Calculated results with some random noise added

- polar orthorhombic HfO2, nearest-neighbour pair of C occupying one O site and one N atom in place of a host O atom: approximate HSE06 (remark: the host may rearrange around C_O(+4)) binding energy (attraction positive) for C_O(+4) + N_O(-1) → C_O–N_O(+3) 2.49 eV
- 4H-SiC, single P atom replacing C next to a single Ge atom replacing Si: approximate HSE06 binding energy (positive if they attract) (between neutral defects) -0.15 eV